ordered Ba0.8Sr0.2F2 [I4/m] was studied in ML-r²SCAN, where its electron polaron binding equals 186 meV.
Within ML-r²SCAN, Ac2Zr2O7 [C2/m] is found to have an electron polaron binding of 133 meV.
Ho3GaO6 [Cmc21] was studied in ML-r²SCAN, where its electron polaron binding equals 120 meV.
CaInO(PO4) [P-1] was studied in ML-r²SCAN, where its electron polaron binding equals 147 meV.
Within ML-r²SCAN, LiGe2N3 [Cmc21] is found to have an electron polaron binding of 68 meV.
Mo3WSe2S6 [P-6m2] was studied in ML-r²SCAN+rVV10 and r²SCAN, where its electron polaron binding equals 0 meV.
Within ML-r²SCAN, ordered BaTe0.5Se0.5 [P-4m2] is found to have an electron polaron binding of 40 meV.
Within ML-r²SCAN+rVV10 and r²SCAN, Pb3SeI3Br [P21/m] is found to have an electron polaron binding of 29 meV.